At the ML-r²SCAN+rVV10 level, Na2(OH3)8P3H3 (No. 1) shows an average electron effective mass of 0.77 m_e.